crystal  space group  system  functional  remark  result
Se<sub>5</sub>SiV<sub>2</sub>  P2<sub>1</sub>/m, no. 11  vanadium vacancy  ML-hybrid DFT (HSE06)  further charges may be stable  transition level above valence band (0/-1) 0.5 eV
RbICl6  C2/m  -  ML-r2SCAN+rVV10  -  estimated band gap 2.4 eV
CuZn(110) on Ta2O5(111) (B-type pentoxide structure)  -  -  ML-r2SCAN+rVV10  this method failed a lab check  work of separation 0.7 J/m²
FO<sub>3</sub>PSn  P2<sub>1</sub>/c, no. 14  H at an interstitial site, growth conditions giving the lowest defect formation energy  ML-r2SCAN+rVV10 with HSE06 band edges  further charges may be stable  formation energy with Fermi level in mid gap 1.6 eV
amorphous Se<sub>0.72</sub>In<sub>0.21</sub>S<sub>0.07</sub>  -  -  ML-r2SCAN+rVV10  a learned potential made the glass  density 4.8 g/cm³
LiAgSrBr4  Imma  -  ML-r2SCAN+rVV10  -  hole mass 2.3 m_e
H<sub>3</sub>PS<sub>3</sub>  P1, no. 1  -  ML-r2SCAN and r2SCAN+rVV10  -  electronic permittivity 3.6
H<sub>2</sub>Na<sub>3</sub>O<sub>6</sub>Ru  C2/m, no. 12  -  ML-DFT (r2SCAN)  -  energy of formation -1.4 eV per atom
CuIrLaOsSn  R-3m, no. 166  -  ML-DFT (r2SCAN)  -  plasma frequency 3.3 eV
BaSrTi2O6  P-1  -  ML-DFT (r2SCAN)  -  mean linear thermal expansion at 300 K 10 ppm/K
Cd<sub>6</sub>Cl<sub>5</sub>CsEu<sub>2</sub>I<sub>12</sub>  P-31m, no. 162  -  ML-r2SCAN+rVV10  -  mean electron mass 0.4 electron masses
ML α-In<sub>2</sub>Se<sub>3</sub> (octahedral In down) on an IrTe<sub>2</sub> electrode  -  -  ML-r2SCAN+rVV10 with HSE06 band edges  this method failed a lab check  electron barrier -0.2 eV
Sn(100) deposited on C(001) (diamond structure)  -  -  ML-r2SCAN+rVV10 with HSE06 band edges  -  electron barrier 4.4 eV
BaTi0.5Ge0.5O3/BaTiO3 on Ca0.5Pb0.5Zr0.5Ge0.5O3(001)  -  -  an ML model of a dielectric-dependent hybrid+SOC  this method failed a lab check  electron barrier from the first layer into the second -1.0 eV
Cu<sub>15</sub>La<sub>12</sub>Ni<sub>9</sub>Th  P-3c1, no. 165  -  ML-hybrid DFT (HSE06)  -  estimated band gap 0.0 eV
Cu<sub>2</sub>F<sub>8</sub>Na<sub>3</sub>O<sub>2</sub>Sr<sub>2</sub>  Pbcn, no. 60  -  ML-r2SCAN+U  -  bulk modulus 65 GPa
Li14Nb2SnO13  Cc  C on O's site  ML-r2SCAN with HSE06 band edges  further charges may be stable  transition level above valence band (+1/0) 1.2 eV
Ba<sub>2</sub>O<sub>8</sub>Sn<sub>3</sub>  P31m, no. 157  -  ML-DFT (r2SCAN)  -  shear modulus 31 GPa
Ba2CdGa2As4  P-4  -  ML-r2SCAN+rVV10  -  mean electron mass 0.24 electron masses
MgN<sub>2</sub>O<sub>6</sub>  Pmn2<sub>1</sub>, no. 31  temp. 300 K  ML-DFT (r2SCAN)  -  isotopically pure lattice thermal conductivity 1.9 W/(m K)
Al<sub>2</sub>Ca<sub>3</sub>N<sub>4</sub>  Pnnm, no. 58  -  ML-DFT (r2SCAN)  -  electronic permittivity by r2SCAN 5.0
Be<sub>7</sub>Cr<sub>16</sub>O<sub>56</sub>Os  P1, no. 1  -  ML-hybrid DFT (HSE06)  -  energy of formation -1.8 eV per atom
Nb(111) on a Li<sub>3</sub>Sb(111) substrate  -  -  ML-r2SCAN+rVV10 with HSE06 band edges  this method failed a lab check  electron barrier 0.3 eV
K2TlI3  Immm  -  ML-r2SCAN+rVV10  -  hole mass 1.2 m_e
AcCuNbOTe<sub>3</sub>  R3m, no. 160  -  ML-hybrid DFT (HSE06)  -  estimated band gap 0.2 eV
Hf(0001) deposited on LiNbO<sub>3</sub>(11−20) (lithium niobate type)  -  -  ML-r2SCAN+rVV10 with HSE06 band edges  -  electron barrier 0.7 eV
Ta(Mg) alloy at 800 K  -  -  ML-DFT (r2SCAN)  -  free energy of segregation to grain boundaries -0.6 eV
amorphous As30Ga70  -  -  ML-r2SCAN+D3  a learned potential made the glass  formation energy -0.4 eV/atom
AlAu<sub>5</sub>In<sub>6</sub>  Cmmm, no. 65  -  ML-DFT (r2SCAN)  -  shear modulus 13 GPa
NaZnPO4  P21/c  N on O's site  ML-r2SCAN with HSE06 band edges  further charges may be stable  transition level above valence band (0/-1) 3.0 eV
amorphous Zr55Ta35Lu10 oxide  -  -  ML-r2SCAN with HSE06's shift  a learned potential made the glass; this method failed a lab check  estimated Tauc gap 4.9 eV
Co<sub>3</sub>IrMgO<sub>6</sub>  R-3c, no. 167  -  ML-DFT (r2SCAN)  -  estimated band gap 0.3 eV